Surrogate-model predictions

Compound, System, Method, Migration barrier [eV]
4H-SiC, Ti interstitial with charge +1, ML-predicted HSE06, 2.94